Approximate values from a learned model for materials that may not exist.

Formula  Method  Remark  Hole barrier from the first layer into the second [eV]
In₀.₇₅Al₀.₂₅As₀.₈₁₂₅P₀.₁₈₇₅/Ga₀.₁₂₅In₀.₈₇₅As heterojunction, coherently strained to (001)-oriented AlAs₀.₅₆₂₅Sb₀.₄₃₇₅  ML-HSE06 + SOC  this method failed a lab check  -0.26
Ga₀.₆₂₅In₀.₃₇₅As/In₀.₁₈₇₅Al₀.₈₁₂₅As₀.₈₁₂₅Sb₀.₁₈₇₅ heterojunction, coherently strained to (001)-oriented In₀.₁₈₇₅Al₀.₈₁₂₅As₀.₈₁₂₅Sb₀.₁₈₇₅  ML-HSE06 + SOC  this method failed a lab check  0.21